{"formula": "Ho2HfS5", "sg": "Pnma", "xc": "ML-DFT-r2SCAN", "c_V(298 K) [J/g·K]": 0.271}
{"formula": "GeHg4S7SiZn", "sg": "No. 12", "xc": "ML-DFT-r2SCAN", "c_V(298 K) [J/g·K]": 0.265}
{"formula": "SrCd(SeO4)2", "sg": "R-3", "xc": "ML-r2SCAN+U", "c_V(298 K) [J/g·K]": 0.466}
{"formula": "phenakite-type FLiBe", "xc": "ML-DFT-r2SCAN", "c_V(298 K) [J/g·K]": 1.25}
{"formula": "KGe2N3", "sg": "Cmc21", "xc": "ML-DFT-r2SCAN", "c_V(298 K) [J/g·K]": 0.475}
{"formula": "AsSc3Te2", "sg": "No. 71", "xc": "ML-DFT-r2SCAN", "c_V(298 K) [J/g·K]": 0.306}
{"formula": "Hg2STe2Zn", "sg": "No. 36", "xc": "ML-r2SCAN+rVV10", "c_V(298 K) [J/g·K]": 0.192}
{"formula": "F15GaZr3", "sg": "No. 167", "xc": "ML-r2SCAN+U", "c_V(298 K) [J/g·K]": 0.622}
{"formula": "I3RuS6", "sg": "No. 167", "xc": "ML-r2SCAN+rVV10", "c_V(298 K) [J/g·K]": 0.337}
{"formula": "Co5Ge3", "sg": "No. 140", "xc": "ML-DFT-r2SCAN", "c_V(298 K) [J/g·K]": 0.363}
{"formula": "Ca3Nb2Sn4", "sg": "C2/m", "xc": "ML-r2SCAN+rVV10", "c_V(298 K) [J/g·K]": 0.274}
{"formula": "Al6Co21Si2", "sg": "No. 225", "xc": "ML-DFT-r2SCAN", "c_V(298 K) [J/g·K]": 0.446}
{"formula": "Li3Mg6NaO15Ti4", "sg": "No. 2", "xc": "ML-DFT-r2SCAN", "c_V(298 K) [J/g·K]": 0.853}
{"formula": "Bi2SSe2", "sg": "No. 12", "xc": "ML-DFT-r2SCAN", "c_V(298 K) [J/g·K]": 0.199}
{"formula": "B2Ir2Y", "sg": "No. 139", "xc": "ML-DFT-r2SCAN", "c_V(298 K) [J/g·K]": 0.202}
{"formula": "Co2GaRh", "sg": "No. 225", "xc": "ML-DFT-r2SCAN", "c_V(298 K) [J/g·K]": 0.323}
{"formula": "CeHO2", "sg": "No. 31", "xc": "ML-r2SCAN+U", "c_V(298 K) [J/g·K]": 0.425}
{"formula": "AgCaScSeTe2", "sg": "No. 63", "xc": "ML-r2SCAN+rVV10", "c_V(298 K) [J/g·K]": 0.273}
{"formula": "BaHoLi", "sg": "No. 59", "xc": "ML-r2SCAN+rVV10", "c_V(298 K) [J/g·K]": 0.225}
{"formula": "As3Bi6Ca8Ti3", "sg": "No. 99", "xc": "ML-DFT-r2SCAN", "c_V(298 K) [J/g·K]": 0.247}
{"formula": "In2O6ScV", "sg": "No. 146", "xc": "ML-r2SCAN+U", "c_V(298 K) [J/g·K]": 0.465}
{"formula": "BiCrSeO6", "sg": "P-31c", "xc": "ML-r2SCAN+U", "c_V(298 K) [J/g·K]": 0.378}
{"formula": "Sr2GeO4", "sg": "P-3m1", "xc": "ML-DFT-r2SCAN", "c_V(298 K) [J/g·K]": 0.449}
{"formula": "MoV3", "sg": "No. 123", "xc": "ML-DFT-r2SCAN", "c_V(298 K) [J/g·K]": 0.369}